| Formula | Space group | Case | Method | Remark | Result |
|---|---|---|---|---|---|
| cubic ScAl3 (100)/rhombohedral Bi3Se4 (0001) interface | - | - | ML-r2SCAN+rVV10 | this method failed a lab check | work of interfacial separation 1.47 J/m² |
| Cr3Si/Ge (110) stack | - | - | ML-r2SCAN meta-GGA | - | energy per unit interface area 1.94 J/m² |
| Rb2BaZrTe4 | I-42m, No. 121 | - | ML-HSEsol | - | optical dielectric constant 4.89 |
| Sn4As3 on AlGaAs2(110) | - | - | ML-r2SCAN with HSE06 band edges | this method failed a lab check | n-type Schottky barrier height 0.98 eV |
| A15 Nb3Te (100) on a cubic CaS (100) substrate | - | - | ML-r2SCAN+rVV10 with HSE06 band edges | this method failed a lab check | n-type Schottky barrier height 0.53 eV |
| Rb2Li2PbO4 | P-1, No. 2 | - | ML-r2SCAN meta-GGA | - | me* 0.55 mₑ |
| TiHf2O6 | Pnnm | - | ML-HSE06, on the structure from r2SCAN+U | - | optical dielectric constant 4.62 |
| Sn (tin) | I4_1/amd, No. 141 | isolated Pt impurity | ML-r2SCAN meta-GGA | - | impurity solution energy relative to its pure element -0.53 eV |
| Pu2Al2ZnCuO11 | Pmn2_1, No. 31 | - | ML-r2SCAN meta-GGA | - | me* 8.3 mₑ |
| single-layer HfS2 contacted by Ta (111) | - | - | ML-r2SCAN+rVV10 | - | unrelaxed work of separation W_sep 2.43 J/m² |
| Sc3Ir2Cu | P-3m1, No. 164 | - | ML-r2SCAN meta-GGA | - | intraband plasma frequency 4.32 eV |
| RbBS3 | P2_1/c, No. 14 | F replacing S | ML-r2SCAN with HSE06 band edges | further charges may be stable | trap level Et − Ev (0/-1) 1.41 eV |